Ti32MnCu7Sn8C16 (P3m1) was studied in ML-r2SCAN, where its fraction of daylight transmitted by a 10-nm-thick film equals 26 %.